Compound & Space group & System & Theory & Remark & Result \\
\hline
Ca$_3$MgGa$_{12}$B$_{16}$O$_{48}$ & Pmmn & - & ML-DFT-r2SCAN & - & plasma frequency 0.58 eV \\
alpha-niobium subcarbide (111) surface & Pnma & - & ML-DFT-r2SCAN & - & surface energy γ 2.93 J m-2 \\
C$_{12}$H$_{12}$CoCl$_2$N$_2$O$_2$ & P-1 & - & ML-r2SCAN+rVV10 & - & bulk elastic modulus 17.3 GPa \\
LiLa2HO3 & Immm & - & ML-DFT-r2SCAN & without LO-TO splitting & highest Γ-point phonon frequency 1338 cm^-1 \\
cubic cesium bromide (100)/monoclinic Ir$_4$Si$_5$(001) interface & - & - & ML-r2SCAN+rVV10 & this method failed a lab check & interfacial work of separation 0.53 J m-2 \\
P63/mmc NiSb(10-10) on R-3m Bi2Te2S(0001) & - & - & ML-r2SCAN+rVV10 with HSE06 band edges & this method failed a lab check & E$_c$ − E$_F$ at the interface -0.51 eV \\
tetragonal InPS$_4$(100)/cubic SrN$_2$O$_6$(111) interface & - & - & ML-r2SCAN+rVV10 & this method failed a lab check & interfacial work of separation 0.22 J m-2 \\
Hf2Th3N & R-3m & - & ML-DFT-r2SCAN & - & r2SCAN plasma frequency 3.74 eV \\
K$_3$Cr$_4$O$_{12}$(PO$_4$) & Cc & - & ML-r2SCANh & without LO-TO splitting & highest Γ-point phonon frequency 1177 cm^-1 \\
BeB2S4 & I-4 & interstitial N, in the growth that favours it most & ML-r2SCAN+rVV10 with HSE06 band edges & further charges may be stable & energy of defect formation with the Fermi level at the gap centre 4.34 eV \\
LaGaTe3 & P21/c & (014) surface & ML-r2SCAN+D4 & - & surface energy γ 0.40 J m-2 \\
Mg5In3Cd2 & P4/mbm & - & ML-r2SCAN+rVV10 & - & predicted band gap E$_g$ 0.00 eV \\
In$_x$Ga$_{1-x}$As (x = 0.3125)/AlAs$_{1-x}$Sb$_x$ (x = 0.5) heterojunction grown on In$_{0.75}$Al$_{0.25}$As(001) & - & - & ML-HSE06 with spin–orbit coupling & this method failed a lab check & valence-band offset (In$_{0.3125}$Ga$_{0.6875}$As minus AlAs$_{0.5}$Sb$_{0.5}$) 0.21 eV \\
VPdSi & I222 & (010) surface & ML-RPBE & - & sulfur adsorption energy calculated with the RPBE functional -1.71 eV \\
(Nd,Mg)O$_x$-inserted amorphous SiO$_2$/HfO$_2$ (inserted cations: 75% Nd, 25% Mg) & - & - & ML-DFT-r2SCAN & a learned potential made the glass; this method failed a lab check; the HfO2 is largely crystalline & threshold voltage shift -0.543 V \\
amorphous Y72Zr17Ta11 oxide & - & - & ML-r2SCAN with HSE06's shift & a learned potential made the glass; this method failed a lab check & predicted optical gap E$_{opt}$ from Tauc extrapolation 5.14 eV \\
amorphous Co47Fe44Zr9 & - & - & ML-DFT-r2SCAN & a learned potential made the glass; the modulus is about 15% above a fully relaxed glass's & Young's modulus of elasticity 146 GPa \\
magnesium mercury sulfide (Mg$_2$HgS$_3$) & Fdd2 & - & ML-G0W0 with spin-orbit coupling & - & predicted band gap E$_g$ 3.25 eV \\
Zr2Pd9Bi & P4/mmm & - & ML-DFT-r2SCAN & - & plasma frequency 2.61 eV \\
SnS$_2$ (tin(IV) sulfide) & I-42d & (110)-oriented surface & ML-DFT-r2SCAN & - & ionization potential (IP) 6.38 eV \\
As$_{29}$Ge$_{14}$Ga$_8$S$_{38}$Se$_{11}$ glass & - & - & ML-r2SCAN+D3 & a learned potential made the glass & predicted bandgap energy with band tails omitted 1.75 eV \\
Ba$_2$Cd$_2$O$_2$TeS & P3m1 & - & ML-r2SCAN+rVV10 & - & m$_e$* 0.264 m0 \\
Ta on GaSb(110) & - & - & ML-DFT-r2SCAN & - & specific interface energy γ$_i$ 0.74 J m-2 \\
Mg-Mn-Al-Ir compound Mg$_2$Mn$_5$Al$_3$Ir$_5$ & F-43m & - & ML-DFT-r2SCAN & - & predicted band gap E$_g$ 0.00 eV \\